crystal & space group & method & E$_{form}$ [eV/atom] \\
\hline
YNb3O6 & P6322 & ML-hybrid DFT (HSE06) & -2.88 \\
CaPd$_2$S$_3$ & #64 & ML-DFT (r2SCAN) & -1.02 \\
InNi$_2$Si$_2$ & #129 & ML-DFT (r2SCAN) & -0.32 \\
Ba3(BO3)2 & C2/m & ML-DFT (r2SCAN) & -2.98 \\